# Approximate values from a learned model for real and hypothetical materials

When a-Hf$_{29.9}$Zr$_{2.3}$Al$_{1.3}$O$_{66.4}$ is calculated with ML-r2SCAN+rVV10 (remark: a learned potential made the glass), the density is 9.07 g/cm³.